crystal & space group & functional & remark & result \\
\hline
interface of In$_{0.5}$Al$_{0.375}$Ga$_{0.125}$As with Al$_{0.375}$Ga$_{0.625}$As$_{0.8125}$Sb$_{0.1875}$, (001) orientation, at the in-plane lattice constant of InP & - & ML-HSE06 + spin-orbit coupling & this method failed a lab check & valence band offset ΔE$_v$ (positive if lower in Al$_{0.375}$Ga$_{0.625}$As$_{0.8125}$Sb$_{0.1875}$) -0.3 eV \\
amorphous Ti–Si–O (30.7 at.% Ti, 2.7 at.% Si and 66.7 at.% O) & - & ML-r2SCAN meta-GGA & a learned potential made the glass & static relative permittivity 27 \\
single-layer MoS$_2$/Y(0001) & - & ML-r2SCAN+rVV10 with HSE06 band edges & this method failed a lab check & Φ$_{Bn}$ 0.5 eV \\
Gd1 In3 O6 & No. 148 & ML-r2SCAN meta-GGA & - & G 58 GPa \\
amorphous Hf–Ti–Zr–O–N (18.2 at.% Hf, 12.5 at.% Ti, 5 at.% Zr, 50.2 at.% O and 14.1 at.% N) & - & ML-r2SCAN with HSE06's shift & a learned potential made the glass; this method failed a lab check & predicted optical band gap (Tauc) 3.4 eV \\
K2 Rh3 S4 & No. 69 & ML-r2SCAN meta-GGA & - & hole effective mass 2.3 m_0 \\
Cs2 F12 Ni1 Pd3 & No. 12 & ML-r2SCAN+U & - & bulk modulus B$_0$ 42 GPa \\
GaSn2Bi & I-42d & ML-r2SCAN meta-GGA & - & bulk modulus B$_0$ 41 GPa \\